P21/m HfTe3(001) on Fd-3m MgAl2O4(100), fit 3 | ML-r2SCAN+rVV10 | minimum interfacial distance: 2.5 angstrom
I4/mmm CsAuCl3(001) on Cm ScAl3N4(010) [wurtzite (11-20)] | ML-r2SCAN+rVV10 | minimum interfacial distance: 2.4 angstrom
C2/m Zn2V2O7(021)/Pm-3m FeNi3(110) | ML-r2SCAN+rVV10 | minimum interfacial distance: 1.8 angstrom
Pnma CuSbS2(001)/P2_1/c MoO2(010) | ML-r2SCAN+rVV10 | minimum interfacial distance: 2.0 angstrom
R-3m LiPb(01-12)/Ima2 Ca2Al2O5(110) | ML-r2SCAN+rVV10 | minimum interfacial distance: 1.8 angstrom
F-43m ScAuSn(100)/Pmc2_1 ScAlN2(110) [wurtzite (10-10)] | ML-r2SCAN+rVV10 | minimum interfacial distance: 2.1 angstrom
Pm-3m BaZrO3(110)/Pnma InO2H(100) | ML-r2SCAN+rVV10 | minimum interfacial distance: 2.0 angstrom
F-43m YNiSb(110)/Pm-3m BaSnO3(100), coincidence cell 3 | ML-r2SCAN+rVV10 | minimum interfacial distance: 2.1 angstrom
P-3m1 PdTe2(0001)/P2_1/c ZrO2(11-1) | ML-r2SCAN+rVV10 | minimum interfacial distance: 2.8 angstrom
Pmmn Cu3Ge(001)/Immm Rb2PtS2(001) | ML-r2SCAN+rVV10 | minimum interfacial distance: 3.3 angstrom
F-43m CdSe(110)/R-3m Ba3Nb2O8(01-12) | ML-r2SCAN+rVV10 | minimum interfacial distance: 2.2 angstrom
Fm-3m NbN(100)/I-42d CuInS2(110) | ML-r2SCAN+rVV10 | minimum interfacial distance: 2.4 angstrom
R-3m RbSmSe2(11-20)/I4/mcm Zr2Si(101) | ML-r2SCAN+rVV10 | minimum interfacial distance: 2.7 angstrom
Fm-3m NbN(100) on F-43m ZnS(100), fit 2 | ML-r2SCAN+rVV10 | minimum interfacial distance: 2.1 angstrom
I4/mmm Ba4As2O(110)/Ibam SiSe2(100) | ML-r2SCAN+rVV10 | minimum interfacial distance: 3.3 angstrom
P6_3mc ZnO(11-20)/P-3m1 Ni2In3(10-10) | ML-r2SCAN+rVV10 | minimum interfacial distance: 2.0 angstrom
P4/mmm NbIr(101)/Fm-3m LiF(100), coincidence cell 2 | ML-r2SCAN+rVV10 | minimum interfacial distance: 2.3 angstrom
Pca2_1 ZrO2(100)/Cmcm HfSi2(010) | ML-r2SCAN+rVV10 | minimum interfacial distance: 2.0 angstrom
Pnma SnS(100)/Pa-3 PtAs2(100) | ML-r2SCAN+rVV10 | minimum interfacial distance: 2.5 angstrom
Pm-3m HoHg(110)/P6_3/mcm Zr5In3C(10-10) | ML-r2SCAN+rVV10 | minimum interfacial distance: 2.8 angstrom
P4/mbm Mo3B2(110)/Fm-3m Cu(100), coincidence cell 3 | ML-r2SCAN+rVV10 | minimum interfacial distance: 2.2 angstrom
Pm-3n Mo3Si(110)/Fm-3m LaS(100) | ML-r2SCAN+rVV10 | minimum interfacial distance: 2.5 angstrom
P63mc MgTe(11-20) on Pca21 ZrO2(100) | ML-r2SCAN+rVV10 | minimum interfacial distance: 2.0 angstrom
Fm-3m RbCl(110)/P6_3mc ZnO(10-10), coincidence cell 4 | ML-r2SCAN+rVV10 | minimum interfacial distance: 2.4 angstrom